Estimated by a model fitted to DFT

ML-r²SCAN+rVV10 predicts that the fcc Al(111)/cubic ScPt3(110) interface has a W_sep of 4.6 J/m².